Machine-learning estimates, not calculations

orthorhombic SrSnO3(001) covered by orthorhombic Ba3P4(010) by estimated r2SCAN+rVV10 => ideal work of separation 1.3 J/m^2
cubic CaS(100) covered by cubic ScPd3(111) by estimated r2SCAN+rVV10 (remark: this method failed a lab check: work of separation) => ideal work of separation 1.16 J/m^2